Machine-learning estimates for possibly hypothetical materials (not first-principles results)

ML-r2SCAN+rVV10 gives B0.39Si0.35Y0.26O1.675 glass (remark: a learned potential made the glass) a cation coordination number (mean) of 4.3.